Output of a DFT surrogate for materials that may not exist (not first-principles results).

ML-r²SCAN gives Ho3YO6 (holmium yttrium oxide) in R-3 a hole effective mass of 4.5 mₑ. ML-r²SCAN+rVV10 gives WO(SeO4)2 in P21/c a hole effective mass of 10.7 mₑ. ML-r²SCAN+rVV10 gives Ba2Cd2NpSe5 (barium cadmium neptunium selenide) in C2/m a hole effective mass of 0.98 mₑ. ML-r²SCAN predicts that Ba6NaAlSn2WO15 in Imm2 has a hole effective mass of 2.75 mₑ. ML-r²SCAN+rVV10 predicts that K3TaPo3Te in R3m has a hole effective mass of 0.72 mₑ. ML-r²SCAN+rVV10 predicts that PdP10 (palladium phosphide) in P-1 has a hole effective mass of 0.92 mₑ. ML-r²SCAN gives Sn2OIF in Cccm a hole effective mass of 0.69 mₑ. ML-r²SCAN+rVV10 predicts that Se8H16Cl2CuHg2N8 in P-1 has a hole effective mass of 8.8 mₑ. ML-r²SCAN+rVV10 gives Cs3KY4Sn4S16 in P4 a hole effective mass of 2.60 mₑ. ML-r²SCAN predicts that In3P6N13 in R3m has a hole effective mass of 2.55 mₑ. ML-r²SCAN+rVV10 gives C13H14N6O3 in P-1 a hole effective mass of 9.3 mₑ. ML-r²SCAN+rVV10 gives In10Te16AsAu in Pbcn a hole effective mass of 1.31 mₑ. ML-r²SCAN gives As2TeS2 in Cc a hole effective mass of 0.98 mₑ. ML-r²SCAN+rVV10 gives BaBi2S4 (barium bismuth sulfide) in R-3m a hole effective mass of 1.00 mₑ. ML-r²SCAN+U, averaged at 300 K gives Bi2PdSnO6 (bismuth palladium tin oxide) in R3 a mean hole effective mass mh* of 3.3 mₑ. ML-r²SCAN+rVV10 gives NaIn5I6 (sodium indium iodide) in C2/m a hole effective mass of 0.36 mₑ. ML-r²SCAN+U+rVV10 gives CdTi4Cr2Se12 (cadmium titanium chromium selenide) in C2 a hole effective mass of 0.79 mₑ. ML-r²SCAN predicts that Ca2BO3F in C2/c has a hole effective mass of 3.6 mₑ. ML-r²SCAN+rVV10 gives InFeCuO4 in C2/m a hole effective mass of 3.4 mₑ. ML-r²SCAN+rVV10 gives O18H16Ge in C2/c a hole effective mass of 25.6 mₑ. ML-r²SCAN+rVV10 gives C18H10F4 in P-421m a hole effective mass of 6.4 mₑ. ML-r²SCAN+rVV10 gives LiHgS (lithium mercury sulfide) in C2/m a hole effective mass of 0.73 mₑ. ML-r²SCAN+rVV10 gives ErMnInTe3 (erbium manganese indium telluride) in Cmcm a hole effective mass of 0.56 mₑ. ML-r²SCAN+rVV10 gives RbLi2GaCl6 (rubidium lithium gallium chloride) in R3 a hole effective mass of 8.1 mₑ. ML-r²SCAN gives SrCoNF in R3m a hole effective mass of 3.04 mₑ. ML-r²SCAN+rVV10 gives Cs2RbMg3Al3Te9 in Cmcm a hole effective mass of 1.25 mₑ. ML-r²SCAN predicts that La4In2Te6Se3 in Cm has a hole effective mass of 0.63 mₑ. ML-r²SCAN predicts that CrAgSeO4 in P63 has a hole effective mass of 7.1 mₑ. ML-r²SCAN+rVV10 predicts that RbBa9Na2Si3S9 in P-1 has a hole effective mass of 3.5 mₑ. ML-r²SCAN+rVV10 gives CoS6F2 in Imm2 a hole effective mass of 3.9 mₑ. ML-r²SCAN gives Dy2OSF2 in R-3m a hole effective mass of 1.39 mₑ. ML-r²SCAN predicts that CsBeF3 in P42/mnm has a hole effective mass of 10.8 mₑ.